Calculated results with some random noise added

According to approximate HSE06, strontium in place of one hafnium atom paired with strontium on the hafnium site in polar orthorhombic HfO2 (remark: the host may rearrange around Sr_Hf–Sr_Hf(+2); the host may rearrange around Sr_Hf(+2)) has a binding energy (positive if they attract) (Fermi level at the host's own trapped hole's level) of -0.64 eV.